Neither calculated nor measured, every value below is a machine-learned model's estimate of what the named method would find. Some random noise has been added.

The estimated DFT-HSE06 functional places the interstitial trapping energy for the defect in Si-I made by adding cobalt at an interstitial site to a vacancy with one Ga on neighbouring lattice sites (remark: all defects neutral) at 3.5 eV.
As for Ni on Ge's site next to interstitial Zn in zinc-blende SiGe (F-43m, an ordered alloy), the binding energy (energy cost of separating the pair) for neutral defects with estimated DFT-HSE06 comes out at 1.57 eV.
Going by estimated DFT-r2SCAN, the interface segregation energy for a single hafnium interstitial at the plane of contact between V$_{3}$Pd (relaxed from COD 1523039) and SiGe (110) (remark: an idealized interface) should be about -2.9 eV.
Method: estimated DFT-r2SCAN; property: interface segregation energy (referenced to the dopant inside the semiconductor, negative if the best interface site attracts it); structure: an extra aluminum atom between lattice sites at the Si (001) face beneath a layer of ZrNi$_{2}$Si$_{2}$ (remark: an idealized interface); value: -1.6 eV.
Method: estimated DFT-r2SCAN; property: relaxed separation work; structure: the Ru (0001)/andalusite-structured Al$_{2}$SiO$_{5}$ (001) stack with 12.3 atoms/nm² of fluorine between the layers (remark: not checked against measurements); value: 0.5 J/m^2.
The solute segregation energy (energy with the dopant at its preferred interface site less that with it in the semiconductor) obtained with estimated DFT-r2SCAN for an interstitial cobalt atom at the Si (001) face beneath a layer of K (remark: an idealized interface) is -0.7 eV.
